Estimated by a model fitted to DFT

ML-estimated HSE06 gives a manganese–titanium defect pair (Mn_Al–Ti_Al) in corundum (aluminum oxide) (remark: shallow levels aren't counted) a (1+/2+) level relative to the valence band maximum of 1.67 eV.
surrogate HSE06 gives a tantalum–chromium defect pair (Ta_Hf–Crᵢ) in m-hafnia (remark: shallow levels aren't counted) a (1+/2+) level relative to the valence band maximum of 3.39 eV.